Machine-learning estimates, not calculations

| Crystal | Method | Remark | Interfacial work of separation [J/m2] |
|---|---|---|---|
| C15 LuIr2(100) with a cubic FeRh(100) overlayer | ML-estimated r2SCAN+rVV10 | - | 4.54 |
| palmierite-type Ba3V2O8(01-12) with a cubic Ge(110) overlayer | ML-estimated r2SCAN+rVV10 | - | 0.77 |
| tetragonal CoGa3(111) with a hexagonal Hf3Al3C5(0001) overlayer | ML-estimated r2SCAN+rVV10 | - | 2.51 |
| C(110) (diamond type)–Pt3Sn(111) interface | ML-estimated r2SCAN+rVV10 | this method failed its lab check | 3.09 |
| cubic Pd3Sn(100) with a hexagonal Ru(0001) overlayer | ML-estimated r2SCAN+rVV10 | - | 4.05 |
| cubic RbCl(100) with a monoclinic MoO2(010) overlayer | ML-estimated r2SCAN+rVV10 | this method failed a lab check: work of separation | 0.3 |
| cubic ZnS(111)B with a hexagonal AlB2(0001) overlayer | ML-estimated r2SCAN+rVV10 | this method failed a lab check: work of separation | 0.78 |
| monoclinic Nb6C5(021) with a tetragonal CuAu(101) overlayer | ML-estimated r2SCAN+rVV10 | - | 3.05 |
| tetragonal Sr4As2O(001) with a fcc Pt(100) overlayer | ML-estimated r2SCAN+rVV10 | this method failed a lab check: work of separation | 2.18 |
| Fm-3m LiBr(100) on Pm-3m Ca3SnO(110) | ML-estimated r2SCAN+rVV10 | - | 0.47 |
| Ir(001) on Sr-ended SrMoO3(001) (cubic perovskite structure) | ML-estimated r2SCAN+rVV10 | this method has passed no lab check, and failed one on pairs that react | 1.83 |
| TaN(10-10) (P-62m) with a tetragonal TiGa3(001) overlayer | ML-estimated r2SCAN+rVV10 | - | 3.83 |